Estimates, from a fitted model

compound | ML-estimated bandgap [eV]
barium chromium tungsten oxide BaCrW2O8, 2.1
Na0.99H0.01Ti2BiO6, 3.3
Tl0.95Cs0.05SbO3, 3.0
Y8Sb2S15, 2.0
Zr0.6Ti0.4O2 (Pnma), 3.6
GaAs0.69P0.31, 1.8
monoclinic potassium zinc telluride K2Zn2Te3 (P21/c), 2.5
Ga0.6In0.4PSe4, 2.3
bismuth copper selenide Bi3CuSe5, 0.53
cesium neodymium selenide CsNdSe2, 2.9
Ca3GeH2, 1.1
Sm0.6Gd0.4VO4, 3.6
Be0.99Cd0.01Te, 2.9
indium gallium nitride In0.9Ga0.1N, 1.1
thallium gallium oxide TlGaO2, 3.2
La6Be2O11, 5.4
Na3Dy2In3Os6O21, 0.27
Al0.6Ga0.4Sb0.44As0.56, 1.5
AsI1.8F1.2, 3.1
LiLa2NbO6 (P21/c), 4.0
Mg0.4Mn0.6GeN2, 2.7
LaMn0.95Co0.05O3, 1.2
S8O23, 7.4
Mn0.77Zn0.23GeN2, 2.7